Crystal & Theory & Remark & Electron barrier [eV] \\
\hline
interface between Ta2AlC and Si(001), with Mo segregation & ML-r2SCAN with HSE06 band edges & this method failed a lab check & 0.32 \\
AuGa2 on ZnO(0001) & ML-r2SCAN with HSE06 band edges & this method failed a lab check & -0.24 \\
interface between La5Si3 and GaAs(001) & ML-r2SCAN with HSE06 band edges & this method failed a lab check & 0.29 \\
interface between ScIn3 and 3C-SiC(110) & ML-r2SCAN with HSE06 band edges & this method failed a lab check & 0.59 \\